Surrogate-model predictions for materials that may not exist (not simulated directly).

SrErAgS3 in Cmcm, (313) surface, from the bulk band edges by ML-hybrid DFT (HSE06) (remark: 4f levels left out) → ionization energy 5.4 eV
P63/mmc Mg(10-11) on P-3m1 TiS2(0001) by ML-r²SCAN+rVV10 with HSE06 band edges (remark: this method failed a lab check) → electron barrier 0.2 eV
film of NaMgF3(010) on W5Si3(100) by ML-r²SCAN+rVV10 (remark: this method failed a lab check) → work of separation 0.9 J/m²
K2PdCl4(100)/Ge(110) interface, coincidence cell 2 by ML-r²SCAN+rVV10 with HSE06 band edges → valence offset (film less substrate) -2.0 eV